# Neural-network predictions (not calculations)

Fe<sub>52</sub>Co<sub>28</sub>P<sub>14</sub>Ni<sub>6</sub> glass | ML-r²SCAN (remark: a learned potential made the glass) | density (d) 7.68 g cm⁻³